Machine-learning estimates, not calculations

According to ML-predicted HSE06, Sc occupying one Hf site as a nearest neighbour of the Na-on-Zr substitution in Hf0.5Zr0.5O2 in hafnia's polar orthorhombic form, with Hf and Zr in alternate (001) planes has a charge-neutral pair binding energy of 0.9 eV.
At the ML-HSE06 level, the Ba_Hf-P_Hf complex in m-HfO2 (remark: shallow levels aren't counted) shows a -1/-3 charge-state transition energy above the VBM of 4.56 eV.
According to estimated HSE06, a single Ru atom replacing Ge and the Pt-on-Ge substitution side by side in diamond-cubic Ge in Fd-3m has a binding energy (positive if they attract) (Pt_Ge(0) + Ru_Ge(+1) → Pt_Ge–Ru_Ge(+1)) of 0.95 eV.
At the surrogate HSE06 level, one Cl atom in place of a host C atom directly beside the Al-on-Si substitution in 4H-SiC in P63mc shows a pair binding energy (Al_Si(-1) + Cl_C(+1) → Al_Si–Cl_C(0)) of 1.33 eV.
According to surrogate HSE06, substitutional Br on the O site adjacent to the In vacancy in crystalline InGaZnO4, with Ga and Zn ordered in rows (remark: shallow levels aren't counted) has a ε(+2/+1) − E_V of 0.91 eV.
According to estimated HSE06, F on O's site next to Y on Ge's site in rutile GeO2 has a binding energy (positive if they attract) (between neutral defects) of 4.07 eV.
At the ML-HSE06 level, a complex of an As_Mo substitution and As replacing a S atom in bulk 2H-MoS2 shows a complex binding energy, As_Mo(0) + As_S(0) → As_Mo–As_S(0) of 0.84 eV.
At the ML-HSE06 level, one Sc atom in place of a host Zn atom with substitutional Y on the Zn site as its nearest neighbour in zinc-blende ZnSe (remark: shallow levels aren't counted) shows a thermodynamic +2/+1 level above the valence band of 2.34 eV.
At the estimated DFT-HSE06 level, S on Si's site next to interstitial vanadium (V, which isn't a vacancy) in diamond cubic Si in Fd-3m (remark: shallow levels aren't counted) shows a (2+/+) double donor level above the valence band of 0.04 eV.
At the ML-r2SCAN level, the +1 state of I_int in Si2N2O (orthorhombic) shows an energy barrier for diffusion (excluding formation) of 0.76 eV.
At the surrogate HSE06 level, a Mo atom occupying a Ga site next to a Sc atom occupying a Ga site in wurtzite GaN in P63mc shows a binding energy (positive if they attract) (Mo_Ga(+3) + Sc_Ga(0) → Mo_Ga–Sc_Ga(+3)) of 0.04 eV.
According to ML-HSE06, an I atom occupying an O site next to a vacant Ti site in anatase TiO2 in I41/amd has an energy gain upon I_O(+1) + v_Ti(-4) → I_O–v_Ti(-3) of 1.7 eV.
At the surrogate HSE06 level, B on Si's site next to Hf on Si's site in α-quartz SiO2 in P3221 (remark: shallow levels aren't counted) shows a ε(0/-1) above the valence band maximum of 2.1 eV.
At the ML-predicted HSE06 level, tin migration by the vacancy mechanism in GaSb in F-43m (zinc-blende, on Ga's site, paired with a vacancy of Ga, charge 0) shows a long-range migration barrier of 1.76 eV.
At the ML-predicted HSE06 level, a Sc_B substitution paired with a missing B atom in h-BN (remark: shallow levels aren't counted) shows a -1/-2 ionization level above the VBM of 3.62 eV.
According to ML-HSE06, C on O's site next to interstitial Co in rock-salt MgO has a binding energy (positive if they attract) (C_O(-2) + Co_i(+1) → C_O–Co_i(-1)) of 2.14 eV.